Estimates for ideal, clean interfaces

At the ML-estimated r2SCAN+rVV10 level, cubic PtAl(111)/NaTl-type LiGa(111) shows an interfacial work of separation of 2.37 J/m^2.